Estimates, from a fitted model

Table. ML-estimated bulk modulus [GPa].
MnBaH9 = 27.2
Mg0.5Cd0.5O = 147
PbTb2Ge2 = 70
Cu3N0.98In0.015O0.035 = 115
Sc2Li3P3O12 = 83
Zn6AlSr3P7 = 67
CsF7MgZn2 = 58
Pnma Fe3As4O14 = 70
Ga2BTe = 58
Fe1.05Te0.96Mn0.04 = 35.9
NiBaK2P2O8 = 59
In2Mo5Si = 194
Nb3Ni0.06Rh0.94 = 221
Cr2GeO4 = 133
La3ScGe6Rh6 = 123
TiNiH6 = 69
In0.46Fe0.54O2H = 139
Nd0.9Ce0.1SiRu = 80
FeCl3O9 = 22.8
Zn0.99GaGe0.01 = 70
MnSe0.5Te1.5 = 38.2
PdTbAs2 = 99
YSeO3F = 60
EuMnTe3 = 37.8
Ta2CSe = 99
cubic Sc0.47Zr0.53F3.5 (Pm-3m) = 62
BaGe12Ru4 = 121
Cu0.95Mn0.05F2 = 76
LuCuAu2 = 122
GdPd3Si0.022B0.418 = 146
WCoFeC3 = 273
SrGa2H8 = 15.8